Estimated by a model fitted to DFT

compound  theory  remark  work of separation [J/m²]
hexagonal Ti$_2$GaC(0001) deposited on trigonal Ac$_2$O$_3$(01$\bar{1}$1)  ML-estimated r2SCAN+rVV10  this method failed a lab check: work of separation  1.7
monoclinic InTaO$_4$(010) deposited on hexagonal AlN(10$\bar{1}$0)  ML-estimated r2SCAN+rVV10  -  2.86